Rough figures, taken from calculations and perturbed at random.

With approximate r2SCAN+rVV10 with HSE06 band edges, the valence-band edge of PtSe2 above that of MoSeS for a bilayer with MoSeS on top of PtSe2 (remark: this method failed a lab check: barrier for holes) is about 0.36 eV.
Approximate r2SCAN+rVV10 with HSE06 band edges | a bilayer with MoSe2 on top of GeSe (remark: this method failed a lab check: barrier for holes) | valence-band edge of GeSe above that of MoSe2 | about 0.93 eV
When SnS on BiITe (remark: this method failed a lab check: barrier for holes) is treated with approximate r2SCAN+rVV10 with HSE06 band edges, the valence-band edge of BiITe above that of SnS is about -1.0 eV.
For WS2 on Cu2WS4 (remark: this method failed a lab check: barrier for holes), the valence-band edge of Cu2WS4 above that of WS2 at the approximate r2SCAN+rVV10 with HSE06 band edges level of theory is about 0.0 eV.
If you need the valence-band edge of HfSe2 above that of PtSeS for a bilayer with PtSeS on top of HfSe2 (remark: this method failed a lab check: barrier for holes), approximate r2SCAN+rVV10 with HSE06 band edges gives about 0.93 eV.
The valence-band edge of Cu2WS4 above that of Bi2Te2S obtained with approximate r2SCAN+rVV10 with HSE06 band edges for a bilayer with Bi2Te2S on top of Cu2WS4 (remark: this method failed a lab check: barrier for holes) is -0.37 eV.
The valence-band edge of SnSe2 above that of ScOBr obtained with approximate r2SCAN+rVV10 with HSE06 band edges for a bilayer with ScOBr on top of SnSe2 (remark: this method failed a lab check: barrier for holes) is about 1.7 eV.
Note on a bilayer with W0.5Mo0.5S2 on top of WSe2 (remark: this method failed a lab check: barrier for holes): valence-band edge of WSe2 above that of Mo0.5W0.5S2 with approximate r2SCAN+rVV10 with HSE06 band edges is about 0.73 eV.
Modelling a bilayer with GeSe on top of WSe2 (remark: this method failed a lab check: barrier for holes) with approximate r2SCAN+rVV10 with HSE06 band edges, one finds that the valence-band edge of WSe2 above that of GeSe is -0.59 eV.
Density functional theory with approximate r2SCAN+rVV10 with HSE06 band edges puts the valence-band edge of PtSe2 above that of MoSSe for a bilayer with MoSSe on top of PtSe2 (remark: this method failed a lab check: barrier for holes) at about 0.35 eV.
Here the valence-band edge of MgPSe3 above that of WTeS for WTeS on MgPSe3 (remark: this method failed a lab check: barrier for holes) is given by approximate r2SCAN+rVV10 with HSE06 band edges as -0.45 eV.
The approximate r2SCAN+rVV10 with HSE06 band edges number for the valence-band edge of MoTeS above that of PtSTe of a bilayer with PtSTe on top of MoTeS (remark: this method failed a lab check: barrier for holes) is about -1.06 eV.
The short answer is that the approximate r2SCAN+rVV10 with HSE06 band edges valence-band edge of WTeS above that of Mo0.75W0.25S2 for a bilayer with W0.25Mo0.75S2 on top of WTeS (remark: this method failed a lab check: barrier for holes) is 0.3 eV.
Approximate r2SCAN+rVV10 with HSE06 band edges | WSSe on HfS2 (remark: this method failed a lab check: barrier for holes) | valence-band edge of HfS2 above that of WSSe | -1.7 eV
Q: What is the approximate r2SCAN+rVV10 with HSE06 band edges valence-band edge of Mo0.5W0.5Se2 above that of MoSi2N4 for MoSi2N4 on Mo0.5W0.5Se2 (remark: this method failed a lab check: barrier for holes)? A: about 0.57 eV.
At the approximate r2SCAN+rVV10 with HSE06 band edges level, the valence-band edge of SbI3 above that of WSe2 for WSe2 on SbI3 (remark: this method failed a lab check: barrier for holes) is -1.08 eV.
Our approximate r2SCAN+rVV10 with HSE06 band edges estimate of the valence-band edge of PtTeSe above that of Mo0.5W0.5S2 for a bilayer with W0.5Mo0.5S2 on top of PtTeSe (remark: this method failed a lab check: barrier for holes) is 1.1 eV.
